Estimates from a network trained on simulations for possibly hypothetical materials (not first-principles results):

crystal  space group  case  theory  remark  result
triclinic SrSi7P10  No. 1  H_{i}  ML-DD-RSH-CAM  further charges may be stable  (+/0) level relative to the valence band maximum 1.31 eV
orthorhombic Nb5Pd  No. 65  -  ML-r²SCAN  -  ΔHf -0.08 eV atom⁻¹
monoclinic ScNi3Sb2  No. 12  -  ML-r2SCAN, quasi-harmonic to first order  -  r2SCAN-calculated average linear thermal expansivity at T = 300 K 13.2 ×10⁻⁶ K⁻¹
melt-quenched amorphous Ta0.46La0.28Al0.26O1.96  -  -  an ML model of a learned potential  -  mass density 6.09 g/cm³
tetragonal Hf15In2Ga4Mo3  No. 139  -  ML-PBEsol  -  incompressibility 130 GPa
YFeRuP2  I-4m2  -  ML-r²SCAN  -  incompressibility 164 GPa
rhombohedral SrMg6Al2  No. 166  -  ML-r2SCAN+rVV10  -  estimated E_gap 0.00 eV
Pnma TiB(001) on P-3m1 La2O2Se(01-11)  -  -  ML-r2SCAN+rVV10  this method failed a lab check  W_sep 1.75 J m⁻²
rhombohedral LaHO (lanthanum oxyhydride)  No. 166  (0001) slab  ML-r²SCAN  -  valence band maximum below the vacuum level 5.32 eV
Cd3Ge2O3S2  R3m  -  ML-r²SCAN  -  electronic contribution to the dielectric constant from r2SCAN 5.92
CdTe/Cd0.125Mg0.875S on CdTe(001)  -  -  ML-HSE06 + SOC  this method failed a lab check  VBO (first layer relative to the second layer) 1.37 eV
monoclinic K2Zn3H8  No. 7  -  ML-r²SCAN  -  estimated E_gap 4.01 eV
rhombohedral LaMg3Bi3  No. 148  H_{i}  ML-r2SCAN+rVV10 with HSE06 band edges  further charges may be stable  (0/-) level relative to the valence band maximum 0.18 eV
trigonal CaMg3Pt2Ga2  No. 156  -  ML-r²SCAN  -  incompressibility 73 GPa
HfTa8MoGa2  Cccm  (100) surface  ML-r²SCAN  -  surface energy γ 2.42 J m⁻²
carbon in tungsten at 650 K  -  -  ML-r²SCAN  -  free energy of grain boundary segregation -2.83 eV